# Approximate values from a learned model (not calculations)

Within ML-r2SCAN, a WSi/HfO₂ gate stack, interfacial oxygen 7 nm⁻² (remark: a learned potential made the glass) is found to have a rigid work of separation of 2.62 J m-2.